# Predictions of a model fitted to DFT for real and hypothetical materials (not calculations)

Within ML-DFT (r2SCAN), Co4Sb4O11 (Pm) is found to have an electronic part of the relative permittivity (εel) of 5.13.